Machine-learning estimates, not calculations

compound  functional  remark  work of separation per unit area [J m⁻²]
orthorhombic NbB (001)/tetragonal CuGaSe$_{2}$ (110) interface  ML-r2SCAN+rVV10  this method failed a lab check: work of separation  1.97
Ibam V6Si5(010) on Pm-3m HoMg(100)  ML-r2SCAN+rVV10  -  3.2
orthorhombic CaAg (010)/CsCl-type TmTl (111) interface  ML-r2SCAN+rVV10  -  1.55
SnO (001) (P4/nmm)/Cu2ZnGeS4 (001) (I-42m) interface  ML-r2SCAN+rVV10  -  0.68